Surrogate-model predictions

{"compound": "cubic V (100) covered by tetragonal V₈N (110)", "method": "ML-r2SCAN+rVV10", "work of separation [J/m²]": 5.28}
{"compound": "orthorhombic Zn₂PN₃ (100) covered by orthorhombic SrCaSi (001)", "method": "ML-r2SCAN+rVV10", "work of separation [J/m²]": 1.41}
{"compound": "tetragonal TaTe₄ (100) covered by cubic ZrIr₃ (111)", "method": "ML-r2SCAN+rVV10", "work of separation [J/m²]": 1.92}
{"compound": "cubic Rb₂Se (110) covered by rhombohedral CaSnF₆ (011̄2)", "method": "ML-r2SCAN+rVV10", "work of separation [J/m²]": 0.5}
{"compound": "Fm-3m NbN(100) on P4/nmm ZrS(001)", "method": "ML-r2SCAN+rVV10", "work of separation [J/m²]": 1.19}
{"compound": "rhombohedral MoS₂ (0001) covered by hexagonal MoN (112̄0)", "method": "ML-r2SCAN+rVV10", "remark": "this method failed a lab check: work of separation", "work of separation [J/m²]": 1.42}
{"compound": "TiAl (101) on LaScO₃ (100)", "method": "ML-r2SCAN+rVV10", "remark": "this method failed a lab check: a work of adhesion's change between two substrates", "work of separation [J/m²]": 1.78}
{"compound": "orthorhombic Ru₅Si₃ (010) covered by cubic Pd (100)", "method": "ML-r2SCAN+rVV10", "work of separation [J/m²]": 4}
{"compound": "I4/mcm Zr2Ni(211) on Fm-3m RbCl(100)", "method": "ML-r2SCAN+rVV10", "remark": "this method failed a lab check: work of separation", "work of separation [J/m²]": 0.57}
{"compound": "cubic Cr₃Si (100) covered by cubic ScPt₃ (100)", "method": "ML-r2SCAN+rVV10", "work of separation [J/m²]": 4.47}
{"compound": "orthorhombic MoGe₂ (101) covered by cubic LaTe (100)", "method": "ML-r2SCAN+rVV10", "work of separation [J/m²]": 1.91}
{"compound": "orthorhombic BaH₂ (100) covered by hexagonal ZrNi₃ (101̄0)", "method": "ML-r2SCAN+rVV10", "remark": "this method failed a lab check: work of separation", "work of separation [J/m²]": 1.97}
{"compound": "La (001) on SnO₂ (110)", "method": "ML-r2SCAN+rVV10", "remark": "this method failed a lab check: a work of adhesion's change between two substrates", "work of separation [J/m²]": 3.47}
{"compound": "Pnma PdGe(011) on P63/m Nb3Se4(11-20)", "method": "ML-r2SCAN+rVV10", "work of separation [J/m²]": 1.01}
{"compound": "rhombohedral RbNdS₂ (101̄4) covered by hexagonal YCu₅ (0001)", "method": "ML-r2SCAN+rVV10", "remark": "this method failed a lab check: work of separation", "work of separation [J/m²]": 1}
{"compound": "Fm-3m ScB12(111) on Fd-3m LuRh2(111)", "method": "ML-r2SCAN+rVV10", "work of separation [J/m²]": 5.67}
{"compound": "P42/mnm TiO2(100) on Fm-3m BaS(100)", "method": "ML-r2SCAN+rVV10", "work of separation [J/m²]": 0.64}
{"compound": "orthorhombic AlGaN₂ (100) [wurtzite (11-20)] covered by rhombohedral Ga₂O₃ (011̄2)", "method": "ML-r2SCAN+rVV10", "work of separation [J/m²]": 3.64}
{"compound": "P-6m2 WC(10-10) on P42/mnm GeO2(100)", "method": "ML-r2SCAN+rVV10", "remark": "this method failed a lab check: work of separation", "work of separation [J/m²]": 1.33}
{"compound": "tetragonal PtS (101) covered by orthorhombic Ag₂BaSnSe₄ (010)", "method": "ML-r2SCAN+rVV10", "work of separation [J/m²]": 0.86}
{"compound": "P6322 Ni3N(0001) on Pm-3m FeCo(110)", "method": "ML-r2SCAN+rVV10", "work of separation [J/m²]": 4.49}
{"compound": "P4/mmm PdHg(101) on Pnma TiSi(110)", "method": "ML-r2SCAN+rVV10", "work of separation [J/m²]": 2.28}
{"compound": "Pm-3n Mo3Ge(111) on P63/mmc Zr(0001)", "method": "ML-r2SCAN+rVV10", "work of separation [J/m²]": 4.36}
{"compound": "cubic InP (111)B covered by hexagonal Mg (0001)", "method": "ML-r2SCAN+rVV10", "remark": "this method failed a lab check: work of separation", "work of separation [J/m²]": 1.34}
{"compound": "Pm-3m TiRe(111) on I4/m Ba2CaWO6(101)", "method": "ML-r2SCAN+rVV10", "remark": "this method failed a lab check: work of separation", "work of separation [J/m²]": 1.95}
{"compound": "cubic Na₂Se (110) covered by cubic CdTe (100)", "method": "ML-r2SCAN+rVV10", "work of separation [J/m²]": 0.46}
{"compound": "cubic LiH (100) covered by monoclinic TiO (201̄)", "method": "ML-r2SCAN+rVV10", "remark": "this method failed a lab check: work of separation", "work of separation [J/m²]": 1.53}
{"compound": "orthorhombic SrNbO₃ (010) covered by cubic V₃Sn (100)", "method": "ML-r2SCAN+rVV10", "work of separation [J/m²]": 2.67}
{"compound": "cubic Cs (110) covered by hexagonal Dy (101̄0)", "method": "ML-r2SCAN+rVV10", "work of separation [J/m²]": 0.54}
{"compound": "Re (0001) on OsO₂ (110)", "method": "ML-r2SCAN+rVV10", "remark": "this method has passed no lab check, and failed one on pairs that react", "work of separation [J/m²]": 2.9}
{"compound": "cubic HfMo₂ (110) covered by orthorhombic Ru₂Si (100)", "method": "ML-r2SCAN+rVV10", "work of separation [J/m²]": 5.77}
{"compound": "cubic LiI (111) covered by hexagonal Mg (0001)", "method": "ML-r2SCAN+rVV10", "remark": "this method failed a lab check: work of separation", "work of separation [J/m²]": 0.24}